Estimated by a model fitted to DFT

At the estimated r2SCAN+rVV10 level, Fd-3m LaRu2(100) on P63/mmc Mg(10-10) shows a work of separation per unit area of 2.5 J/m^2. At the estimated r2SCAN+rVV10 level, I4/mmm MoSi2(001) on P63/mmc Ti(0001) shows a work of separation per unit area of 4.6 J/m^2. According to estimated r2SCAN+rVV10, a film of orthorhombic Ag2SeO4(001) on cubic ZrO2(111) has a work of separation per unit area of 1.2 J/m^2. At the estimated r2SCAN+rVV10 level, a film of MoSi2-type TaNi2(112) on cubic TaC(100) shows a work of separation per unit area of 4.3 J/m^2. According to estimated r2SCAN+rVV10, a film of hexagonal ScB2(11-20) on hexagonal WC(10-10) has a work of separation per unit area of 4.3 J/m^2. At the estimated r2SCAN+rVV10 level, P63/mmc ZrNi3(10-10) on I41md TaP(001) shows a work of separation per unit area of 5.1 J/m^2. At the estimated r2SCAN+rVV10 level, a film of tetragonal TiSb2(110) on tetragonal TiAl(001) shows a work of separation per unit area of 3 J/m^2. According to estimated r2SCAN+rVV10, a film of tetragonal Sn(101) on SnSe(111) [Cmcm] (remark: this method failed a lab check: work of separation) has a work of separation per unit area of 0.6 J/m^2.